Machine-learning estimates, not calculations

When a film of cubic Rh (111) on hexagonal Pd₂Si (0001) is calculated with ML-r²SCAN+rVV10, the work of separation is 3.91 J/m².
We ran ML-r²SCAN+rVV10 on a film of tetragonal Rb₂HgO₂ (110) on tetragonal CaWO₄ (001) and found that its work of separation is 0.48 J/m².
When a film of cubic NdHg (111) on rhombohedral PdCoO₂ (0001) is calculated with ML-r²SCAN+rVV10, the work of separation is 4.04 J/m².
We ran ML-r²SCAN+rVV10 on I4/mmm TiAl3(101) on P3221 SiO2(01-11) (remark: this method failed a lab check: work of separation) and found that its work of separation is 2.08 J/m².
When a film of tetragonal TaO₂ (110) on tetragonal CaGeN₂ (110) is calculated with ML-r²SCAN+rVV10 (remark: this method failed a lab check: work of separation), the work of separation is 1.26 J/m².
When a film of tetragonal Sr₃Ti₂O₇ (001) on cubic MgIn₂S₄ (100) is calculated with ML-r²SCAN+rVV10, the work of separation is 0.54 J/m².
When a film of cubic Cr (100) on tetragonal AgInSe₂ (110) is calculated with ML-r²SCAN+rVV10 (remark: this method failed a lab check: work of separation), the work of separation is 1.81 J/m².
When a film of trigonal Sb₂Te (0001) on trigonal Ge₂Sb₂Te₅ (0001) is calculated with ML-r²SCAN+rVV10 (remark: this method failed a lab check: work of separation), the work of separation is 0.36 J/m².